Estimates from a network trained on simulations (not simulated directly).

When ZnAuCl$_{5}$ (P2$_{1}$/c) is calculated with ML-HSE06 hybrid DFT, the estimated band gap is 2.6 eV. We ran ML-HSE06 hybrid DFT on Pt4SnO8 (R-3m) and found that its estimated band gap is 0.0 eV. We ran ML-r²SCAN+rVV10 on Si$_{30.7}$W$_{6.3}$O$_{28.3}$N$_{34.6}$ glass (remark: a learned potential made the glass) and found that its density is 4.0 g/cm³. We ran ML-r²SCAN+rVV10 with HSE06 band edges on C2/c SrSiO3(10-1) on F-43m AlP(100) and found that its valence offset (film less substrate) is -3.4 eV. When the (211) surface of Pd3Si2 (Pmma) is calculated with ML-r2SCAN meta-GGA, the work function is 4.8 eV. We ran ML-r²SCAN+rVV10 with HSE06 band edges on Pnma NiGe(001) on R-3m RbTbSe2(10-14) (remark: this method failed a lab check; 4f levels left out) and found that its electron barrier is 0.9 eV. When single-layer tin monoxide on a cobalt disilicide (111) electrode is calculated with ML-r²SCAN+rVV10 with HSE06 band edges (remark: this method failed a lab check), the electron barrier is 1.6 eV. We ran ML-r2SCAN meta-GGA on the (100) surface plane of HfN (Fm$\bar{3}$m) and found that its adsorption energy of Cl by r2SCAN is -2.8 eV. When InTlMg$_{4}$Sr (P4$_{2}$/mnm) is calculated with ML-r2SCAN meta-GGA, the plasma frequency is 3.3 eV. When Si$_{22.1}$Ca$_{9.8}$Y$_{5.6}$O$_{62.5}$ glass is calculated with ML-r²SCAN+rVV10 (remark: a learned potential made the glass), the density is 3.0 g/cm³. We ran ML-HSE06 on a learned potential's paths on As migration by the vacancy mechanism in La2SnAs (Cmcm) (charge: 2, path: the easiest) and found that its migration barrier is 1.8 eV. We ran ML-DFT (PBEsol) on the (131) surface plane of GaNi$_{4}$Y$_{4}$ (C2/m) and found that its work function is 3.5 eV. We ran ML-r2SCAN meta-GGA on a-Al$_{2}$O$_{3}$ with a largely disordered CdPt overlayer (remark: a learned potential made the glass) and found that its unrelaxed work of separation is 1.4 J/m². We ran ML-r2SCAN meta-GGA on the (100) surface of CsTa2S4 (Pmmn) and found that its surface energy is 0.3 J/m2. When LiPt2Cu2 (R-3m) is calculated with ML-r2SCAN meta-GGA, the plasma energy in r2SCAN is 6.1 eV. When the (10-1) surface of TaCr2C2 (C2/c) is calculated with ML-r²SCAN+rVV10, the work function is 4.1 eV. When amorphous As97Ti3 oxide is calculated with ML-r2SCAN meta-GGA (remark: a learned potential made the glass), the estimated gap with tail states is 3.2 eV. When Pb$_{5}$BaBr$_{12}$ (C2/m) is calculated with ML-r²SCAN+rVV10, the mean electron effective mass is 0.6 m_e. When the (11$\bar{2}$0) surface plane of HfMgO$_{3}$ (R3c) is calculated with an ML model of the study of adsorption in HSE06 (starting from r²SCAN+rVV10's structures), the adsorption energy of S by HSE06 is 0.3 eV. When AuAgSrBa (Amm2) is calculated with ML-r2SCAN meta-GGA, the plasma frequency is 3.7 eV. When beta-Ba$_{3}$YB$_{3}$O$_{9}$ is calculated with ML-r2SCAN meta-GGA (remark: without LO-TO splitting), the highest zone-center phonon frequency is 1299 cm-1. When TiSnS3 (Pnma) is calculated with ML-r²SCAN and r²SCAN+rVV10, the electronic permittivity is 12. When a film of sodium chloride (100) [Fm$\bar{3}$m] on Cu$_{3}$AsS$_{4}$(110) [Pmn2$_{1}$] is calculated with ML-r²SCAN+rVV10 (remark: this method failed a lab check), the work of separation is 0.2 J/m². We ran an ML model of the study of adsorption in HSE06+D4 (starting from r²SCAN's structures) on the (001) surface of TaVIr2 (P4/mmm) and found that its adsorption energy of H by HSE06+D4 is -0.9 eV. We ran ML-r2SCAN meta-GGA on MgScV2Ag12 (Cmm2) and found that its formation energy is 0.0 eV/atom. When Co$_{8}$InY$_{4}$B$_{3}$N$_{4}$ (R3m) is calculated with ML-r2SCAN meta-GGA, the shear modulus is 98 GPa. When single-layer tin monoxide on a rhenium(0001) electrode is calculated with ML-r²SCAN+rVV10, the unrelaxed work of separation is 1.6 J/m². When single-layer hafnium diselenide on a zirconium silicon selenide electrode is calculated with ML-r²SCAN+rVV10 with HSE06 band edges (remark: this method failed a lab check), the electron barrier is 0.3 eV. We ran ML-r²SCAN+rVV10 on Na2CdTe2 (Ibam) and found that its mean lattice thermal conductivity with one isotope of each element at 300 K by the Boltzmann equation in r2SCAN is 0.6 W/(m K). We ran ML-r²SCAN+rVV10 on ZnInCsS$_{3}$ (Cmcm) and found that its mean electron effective mass is 0.3 m_e. When Mg2HgO3 (C2/m) is calculated with ML-r2SCAN meta-GGA, the estimated band gap is 1.7 eV. We ran ML-r2SCAN meta-GGA on the (010) surface plane of P$_{5}$Sb (Cmmm) and found that its adsorption energy of OH by r2SCAN is 0.3 eV.